# Learned estimates of DFT results for real and hypothetical materials

ML-r2SCAN+rVV10 with HSE06 band edges gives orthorhombic La4O4Se3(110) on tetragonal LaCuOSe(101) a valence-band offset (La4O4Se3 minus LaCuOSe) of -0.64 eV.

ML-r2SCAN+rVV10 with HSE06 band edges gives cubic KCl(100) on orthorhombic PtF4(100) a valence-band offset (KCl minus PtF4) of 1.13 eV.

ML-r2SCAN+rVV10 with HSE06 band edges predicts that monoclinic Ba3P14(010) on orthorhombic Sn2S3(101) has a valence-band offset (Ba3P14 minus Sn2S3) of -0.57 eV.

ML-r2SCAN+rVV10 with HSE06 band edges gives α-Li3N(11-20) on tetragonal ZrO2(001) a valence-band offset (Li3N minus ZrO2) of 3.00 eV.

ML-r2SCAN+rVV10 with HSE06 band edges predicts that trigonal CaI2(0001) on cubic Mg2Sn(111) has a valence-band offset (CaI2 minus Mg2Sn) of -3.99 eV.

ML-r2SCAN+rVV10 with HSE06 band edges predicts that tetragonal AgAuF4(110) on tetragonal SnO2(100), fit 3 has a valence-band offset (AgAuF4 minus SnO2) of 0.89 eV.

ML-r2SCAN+rVV10 with HSE06 band edges gives orthorhombic Y3TaO7(010) on rock-salt NaH(100) a valence-band offset (Y3TaO7 minus NaH) of -1.03 eV.

ML-r2SCAN+rVV10 with HSE06 band edges predicts that cubic ZnSe(110) on hexagonal InN(10-10) has a valence-band offset (ZnSe minus InN) of 0.24 eV.

ML-r2SCAN+rVV10 with HSE06 band edges gives P21/m HfSe3(001) on P63/mmc MoSe2(0001), fit 2 a valence-band offset (HfSe3 minus MoSe2) of -0.36 eV.

ML-r2SCAN+rVV10 with HSE06 band edges gives orthorhombic Ag2BaSnS4(001) on rhombohedral ScBO3(10-14) a valence-band offset (Ag2BaSnS4 minus ScBO3) of 3.26 eV.

ML-r2SCAN+rVV10 with HSE06 band edges predicts that P4/nmm BaZrN2(001) on P63/mmc MoS2(0001) has a valence-band offset (BaZrN2 minus MoS2) of 0.73 eV.

ML-r2SCAN+rVV10 with HSE06 band edges predicts that cubic CdS(111)B on α-GaGeTe(0001) has a valence-band offset (CdS minus GaGeTe) of -0.79 eV.

ML-r2SCAN+rVV10 with HSE06 band edges gives C2/m Al2O3(100) on Fm-3m Li2Te(110), fit 2 a valence-band offset (Al2O3 minus Li2Te) of -3.09 eV.

ML-r2SCAN+rVV10 with HSE06 band edges predicts that tetragonal Si3Ge(112) [diamond structure (110)] on cubic BaTe(100), fit 2 has a valence-band offset (Si3Ge minus BaTe) of 0.92 eV.

ML-r2SCAN+rVV10 with HSE06 band edges predicts that rhombohedral KLaO2(0001) on paraelectric BaAl2O4(10-10), fit 2 has a valence-band offset (KLaO2 minus BaAl2O4) of 1.67 eV.

ML-r2SCAN+rVV10 with HSE06 band edges predicts that Fm-3m CaTe(100) on Pn-3m Cu2O(110) has a valence-band offset (CaTe minus Cu2O) of 0.39 eV.

ML-r2SCAN+rVV10 with HSE06 band edges predicts that trigonal Te(10-10) on trigonal HfS2(0001) has a valence-band offset (Te minus HfS2) of 1.71 eV.

ML-r2SCAN+rVV10 with HSE06 band edges gives Pnnm RuSb2(010) on F-43m GaAs(100) a valence-band offset (RuSb2 minus GaAs) of -0.13 eV.

ML-r2SCAN+rVV10 with HSE06 band edges predicts that anti-Ruddlesden-Popper Ca4P2O(001) on antiperovskite Sr3BiN(110) has a valence-band offset (Ca4P2O minus Sr3BiN) of -1.35 eV.

ML-r2SCAN+rVV10 with HSE06 band edges predicts that cubic SrTiO3(100) on monoclinic Sc2Si2O7(110) has a valence-band offset (SrTiO3 minus Sc2Si2O7) of 1.08 eV.

ML-r2SCAN+rVV10 with HSE06 band edges predicts that Fm-3m RbCl(100) on Fddd SrN6(011) has a valence-band offset (RbCl minus SrN6) of -0.77 eV.

ML-r2SCAN+rVV10 with HSE06 band edges predicts that tetragonal CuAlS2(110) on perovskite LaRhO3(100), fit 2 has a valence-band offset (CuAlS2 minus LaRhO3) of 0.27 eV.

ML-r2SCAN+rVV10 with HSE06 band edges gives hexagonal CdS(10-10) on wurtz-kesterite Ag2ZnSiS4(010) a valence-band offset (CdS minus Ag2ZnSiS4) of -0.09 eV.

ML-r2SCAN+rVV10 with HSE06 band edges gives rock-salt CdO(100) on cubic RuS2(100) a valence-band offset (CdO minus RuS2) of -0.08 eV.